β-Ga₁.₅In₀.₅O₃/β-Ga₀.₅Al₁.₅O₃ heterojunction, (2̄01) orientation, at the in-plane lattice constant of β-Al₀.₂₅In₀.₂₅Ga₁.₅O₃; an ML model of a dielectric-dependent hybrid + SOC (remark: this method failed a lab check); conduction band lineup (β-Al₁.₅Ga₀.₅O₃ measured from β-In₀.₅Ga₁.₅O₃): 1.3 eV
Ca0.5Pb0.5Zr0.5Ge0.5O3/PbTiO3 on CaTiO3(001); an ML model of a dielectric-dependent hybrid + SOC (remark: this method failed a lab check); conduction band lineup (PbTiO₃ measured from Ca₀.₅Pb₀.₅Zr₀.₅Ge₀.₅O₃): -2.0 eV
LaInO₃/NaSbO₃ heterojunction, (001) orientation, at the in-plane lattice constant of SrZr₀.₅Sn₀.₅O₃; an ML model of a dielectric-dependent hybrid + SOC (remark: this method failed a lab check); conduction band lineup (NaSbO₃ measured from LaInO₃): -2.9 eV
BiLu₀.₂₅Al₀.₇₅O₃/LaY₀.₂₅Al₀.₇₅O₃ heterojunction, (001) orientation, at the in-plane lattice constant of KTaO₃; an ML model of a dielectric-dependent hybrid + SOC (remark: this method failed a lab check); conduction band lineup (LaAl₀.₇₅Y₀.₂₅O₃ measured from BiAl₀.₇₅Lu₀.₂₅O₃): 2.6 eV